Predictions of a model fitted to DFT for real and hypothetical materials (not first-principles results)

We ran ML-r2SCAN+rVV10 on amorphous Ge<sub>18.4</sub>Ta<sub>12.8</sub>O<sub>68.8</sub> (remark: a learned potential made the glass) and found that its mean coordination of the cations is 4.73. When amorphous Ti69Ge23Sc8 oxide is calculated with ML-r2SCAN+rVV10 (remark: a learned potential made the glass), the mean coordination of the cations is 5.33. When amorphous Zr<sub>19.7</sub>Ti<sub>9.9</sub>Ba<sub>5.6</sub>O<sub>64.8</sub> is calculated with ML-r2SCAN+rVV10 (remark: a learned potential made the glass), the mean coordination of the cations is 6.46. When amorphous Si–Ba–O–N (31.4 at.% Si, 12.2 at.% Ba, 19.2 at.% O and 37.2 at.% N) is calculated with ML-r2SCAN+rVV10 (remark: a learned potential made the glass), the mean coordination of the cations is 4.91.